ML-DFT-r2SCAN gives AlAs(110) contacted by HfC an interfacial energy σ of 1.09 J/m².
ML-DFT-r2SCAN predicts that ZnS(110) contacted by NiP has an interfacial energy σ of 1.39 J/m².
ML-DFT-r2SCAN gives InGaAs$_{2}$(110) contacted by Sn an interfacial energy σ of 0.40 J/m².
ML-DFT-r2SCAN predicts that c-BN(001) contacted by IrSn has an interfacial energy σ of 4.63 J/m².
ML-DFT-r2SCAN predicts that AlN(10$\bar{1}$0) contacted by TiSi$_{2}$ has an interfacial energy σ of 2.16 J/m².
ML-DFT-r2SCAN gives InP(110) contacted by Cr$_{3}$Ge an interfacial energy σ of 1.57 J/m².
ML-DFT-r2SCAN gives diamond(111) contacted by VNi$_{2}$Ga an interfacial energy σ of 3.18 J/m².
ML-DFT-r2SCAN predicts that CdSe(000$\bar{1}$) contacted by VPd$_{2}$ has an interfacial energy σ of 0.56 J/m².
ML-DFT-r2SCAN gives YC2 on GaAs(110) an interfacial energy σ of -0.22 J/m².
ML-DFT-r2SCAN predicts that CdSe(000$\bar{1}$) contacted by VNi$_{2}$Ga has an interfacial energy σ of 0.47 J/m².
ML-DFT-r2SCAN gives AlGaN$_{2}$(000$\bar{1}$) contacted by La$_{2}$Ni$_{3}$ an interfacial energy σ of 0.23 J/m².
ML-DFT-r2SCAN predicts that diamond(110) contacted by RuB$_{2}$ has an interfacial energy σ of 4.22 J/m².
ML-DFT-r2SCAN gives BaGe6 on Si(110) an interfacial energy σ of 0.37 J/m².
ML-DFT-r2SCAN gives AlP(110) contacted by Y$_{5}$Si$_{3}$ an interfacial energy σ of -0.28 J/m².
ML-DFT-r2SCAN gives Si(100) contacted by Zr$_{3}$Au, with segregated Hf an interfacial energy σ of -0.44 J/m².
ML-DFT-r2SCAN predicts that Ge(111) contacted by ScRh$_{3}$ has an interfacial energy σ of -0.41 J/m².